formula  symmetry  method  remark  result
zirconium tungsten oxide Zr₂WO₇  P2₁/c  ML-r2SCAN+rVV10 shifted to the HSE06 gap  -  ideal solar cell efficiency η (thickness L = 0.5 μm, direct absorption) 0 %
bismuth zirconium oxide Bi₄Zr₃O₁₂  P1  ML-r2SCAN meta-GGA  -  transverse acoustic velocity 2.5 km/s
hafnium cobalt iridium carbide Hf₂₀Co₁₂Ir₃C  Pnma  ML-r2SCAN meta-GGA  -  min(E_non-FM) − E_FM -5 meV per magnetic atom
LaCuSeS  P2₁/c  ML-r2SCAN meta-GGA  -  estimated V(∂E_g^dir/∂V) 0.6 eV
amorphous Ta77Ba23 oxide  -  ML-r2SCAN with HSE06's shift  a learned potential made the glass; this method failed a lab check  n (λ = 633 nm) 2.00
magnesium calcium sulfide MgCa₂S₃  Imm2  ML-r2SCAN+rVV10  -  estimated ∂E_g/∂(ln V) 2.5 eV
C14H8Mn2N2O10  P21/c  ML-r2SCAN+rVV10  -  estimated V(∂E_g^dir/∂V) 3.2 eV
copper gallium oxide Cu₂Ga₂O₅  Pna2₁  ML-r2SCAN+U  -  volume per atom 10 Å³/atom
barium copper oxide Ba₃CuO₃  C2/m  ML-r2SCAN meta-GGA  -  largest local moment 0.17 μ_B
VZnGaAl  Cm  ML-r2SCAN meta-GGA  -  elastic modulus 192 GPa
radium mercury tin sulfide RaHgSnS₄  Ama2  ML-r2SCAN+rVV10 shifted to the HSE06 gap  -  589 nm refractive index 2.5
Pb₂Mo(AsO₄)(As₂O₇)  P2₁/c  ML-r2SCAN+U shifted to the HSE06 gap  -  n_∞ 2.0